According to ML-r²SCAN+rVV10 with HSE06 band edges, the Pd(110)/1L-GeS junction (remark: this method failed a lab check) has an n-type Schottky barrier height of 1.14 eV.
At the ML-r²SCAN+rVV10 with HSE06 band edges level, the In(001)/1L-α-In2Se3 (octahedral In down) junction (remark: this method failed a lab check) shows an n-type Schottky barrier height of -0.53 eV.
According to ML-r²SCAN+rVV10 with HSE06 band edges, the HfSiS/1L-SnSe junction (remark: this method failed a lab check) has an n-type Schottky barrier height of 1.30 eV.
At the ML-r²SCAN+rVV10 with HSE06 band edges level, the Cu(110)/1L-MoSe2 junction (remark: this method failed a lab check) shows an n-type Schottky barrier height of 0.59 eV.
According to ML-r²SCAN+rVV10 with HSE06 band edges, the Tl(10-10)/1L-SnS junction (remark: this method failed a lab check) has an n-type Schottky barrier height of 0.66 eV.
At the ML-r²SCAN+rVV10 with HSE06 band edges level, the Pt(100)/1L-BiOI junction (remark: this method failed a lab check) shows an n-type Schottky barrier height of -0.25 eV.
At the ML-r²SCAN+rVV10 with HSE06 band edges level, the V(110)/1L-antimonene junction (remark: this method failed a lab check) shows an n-type Schottky barrier height of 0.79 eV.
At the ML-r²SCAN+rVV10 with HSE06 band edges level, the Tl(10-10)/1L-MoTe2 junction (remark: this method failed a lab check) shows an n-type Schottky barrier height of 0.37 eV.
According to ML-r²SCAN+rVV10 with HSE06 band edges, the RuO2(110)/1L-GaSe junction (remark: this method failed a lab check) has an n-type Schottky barrier height of 2.09 eV.
According to ML-r²SCAN+rVV10 with HSE06 band edges, the CoSi2(111)/1L-Bi2Se3 junction (remark: this method failed a lab check) has an n-type Schottky barrier height of -0.55 eV.
At the ML-r²SCAN+rVV10 with HSE06 band edges level, monolayer PtTe2 on Zn(10-10) (remark: this method failed a lab check) shows an n-type Schottky barrier height of 0.70 eV.
According to ML-r²SCAN+rVV10 with HSE06 band edges, the VS2/1L-ZrS3 junction (remark: this method failed a lab check) has an n-type Schottky barrier height of 0.95 eV.
At the ML-r²SCAN+rVV10 with HSE06 band edges level, monolayer GaTe on Ti2CCl2 (remark: this method failed a lab check) shows an n-type Schottky barrier height of 1.13 eV.
At the ML-r²SCAN+rVV10 with HSE06 band edges level, monolayer α-In2Se3 (octahedral In down) on Pb(110) (remark: this method failed a lab check) shows an n-type Schottky barrier height of -0.51 eV.
At the ML-r²SCAN+rVV10 with HSE06 band edges level, the Ag(110)/1L-Sb2Te3 junction (remark: this method failed a lab check) shows an n-type Schottky barrier height of -0.32 eV.
At the ML-r²SCAN+rVV10 with HSE06 band edges level, the Pd(111)/1L-HfSe2 junction (remark: this method failed a lab check) shows an n-type Schottky barrier height of 0.40 eV.